Compound  Functional  Remark  Effective work function [eV]
Pt3Ni on amorphous Al2O3  ML-r²SCAN  a learned potential made the glass; this method failed a lab check  5.2
film of crystalline SiZrN2 on a-HfO2  ML-r²SCAN  a learned potential made the glass; this method failed a lab check  3.9